Estimated by a model fitted to DFT

When a vacancy left by a missing Hf atom adjacent to the Hf vacancy in monoclinic HfO2 is calculated with estimated HSE06, the defect-pair binding energy for v_Hf(0) + v_Hf(0) → v_Hf–v_Hf(0) is 1.13 eV. When As on N's site next to Ca on Al's site in wurtzite AlN is calculated with ML-HSE06, the energy released by the reaction As_N(0) + Ca_Al(-1) → As_N–Ca_Al(-1) is -0.27 eV. We ran surrogate HSE06 on B on Al's site next to interstitial Be in θ-Al2O3 and found that its energy gain upon B_Al(0) + Be_i(0) → B_Al–Be_i(0) is 1.09 eV. When Ga on Si's site next to Se on Si's site in diamond cubic Si in Fd-3m is calculated with surrogate HSE06, the binding energy (positive if they attract) (Ga_Si(-1) + Se_Si(+1) → Ga_Si–Se_Si(0)) is 0.99 eV. When a complex of substitutional Al on the Zr sublattice and a Be_Zr substitution in monoclinic ZrO2 is calculated with ML-estimated HSE06, the energy released by the reaction Al_Zr(0) + Be_Zr(0) → Al_Zr–Be_Zr(0) is 1.41 eV. We ran ML-HSE06 on the C_Si-Ga_N complex in beta-Si3N4 and found that its stabilization energy of the pair in C_Si(0) + Ga_N(0) → C_Si–Ga_N(0) is 2.67 eV. We ran ML-estimated HSE06 on a complex of a W_Mo substitution and a Co_i interstitial in bulk 2H-MoS2 and found that its defect-pair binding energy for W_Mo(0) + Co_i(+1) → W_Mo–Co_i(+1) is -0.09 eV. When Cu substituting for Hf next to the O vacancy in HfZrO4 in Pc (an ordered alloy) is calculated with ML-HSE06, the binding energy for all-neutral constituents is 6.81 eV. When a complex of Se at an As site and a Co atom at an interstitial site in zinc-blende GaAs in F-43m is calculated with ML-predicted HSE06, the binding energy of the +2 complex is -0.38 eV. When the nearest-neighbour pair of one K atom in an interstitial position and interstitial Na in wurtzite BeO is calculated with ML-predicted HSE06, the complex binding energy with E_F at mid-gap is -0.68 eV. We ran ML-predicted HSE06 on the first-neighbour pair formed by one S atom in place of a host Ge atom and Ag on the Ge sublattice in diamond-cubic Ge in Fd-3m and found that its binding energy associated with Ag_Ge(-1) + S_Ge(+2) → Ag_Ge–S_Ge(+1) is 1.69 eV. We ran ML-predicted HSE06 on germanium replacing a silicon atom paired with tellurium substituting for carbon in 4H-SiC and found that its defect-pair binding energy for Ge_Si(0) + Te_C(0) → Ge_Si–Te_C(0) is -0.04 eV. We ran surrogate HSE06 on substitutional P on the Si site paired with Nb substituting for Si at nearest-neighbour distance in α-quartz SiO2 in P3221 and found that its neutral-state association energy is 2.23 eV. When a single Ga interstitial and one Br atom in place of a host O atom on neighbouring sites in β-Ga2O3 is calculated with ML-predicted HSE06, the binding energy (positive if they attract) (Br_O(+1) + Ga_i(+3) → Br_O–Ga_i(+4)) is -0.96 eV. We ran ML-predicted HSE06 on Ga at an O site next to substitutional Nb on the In sublattice in bixbyite In2O3 and found that its complex binding energy for total charge +2 is 0.7 eV. We ran estimated HSE06 on the C_Ge-N_O pair in rutile GeO2 and found that its binding energy (positive if they attract) (C_Ge(0) + N_O(-1) → C_Ge–N_O(-1)) is 0.63 eV. We ran estimated HSE06 on tungsten on the gallium site beside indium replacing a gallium atom in hexagonal GaN and found that its pair binding energy for a Fermi level at mid-gap is 0.05 eV. When a single K interstitial with one Sc atom in place of a host Mg atom as its nearest neighbour in MgO in Fm-3m is calculated with estimated HSE06, the energy released by the reaction Sc_Mg(+1) + K_i(+1) → Sc_Mg–K_i(+2) is -0.42 eV. When one Be atom in place of a host Y atom paired with the La-on-Y substitution at nearest-neighbour distance in bixbyite Y2O3 is calculated with ML-estimated HSE06, the neutral-state association energy is 0.37 eV. When Sb on the Cd site beside substitutional S on the Te sublattice in sphalerite-type CdTe is calculated with ML-estimated HSE06, the reaction energy gain for S_Te(0) + Sb_Cd(+1) → S_Te–Sb_Cd(+1) is 0.27 eV. When a complex of substitutional N on the Ge site and Mn at an interstitial site at nearest-neighbour separation in SiGe, ordered as zinc blende (the real alloy is random) is calculated with ML-predicted HSE06, the pair binding energy at total charge 0 is 1.88 eV. When Na at a site normally held by Ti with Fe at an interstitial site as its nearest neighbour in rutile TiO2 is calculated with ML-predicted HSE06, the fixed-charge binding energy (q = -1) is 0.64 eV. When substitutional Sr on the Si site as a nearest neighbour of Nb at a site normally held by Si in sinoite (Si2N2O) is calculated with ML-estimated HSE06, the binding energy (positive if they attract) (Nb_Si(-1) + Sr_Si(-2) → Nb_Si–Sr_Si(-3)) is -0.83 eV. We ran estimated HSE06 on the Al_Sn-C_Sn complex in tetragonal rutile SnO2 and found that its stabilization energy of the pair in Al_Sn(0) + C_Sn(0) → Al_Sn–C_Sn(0) is 0.89 eV.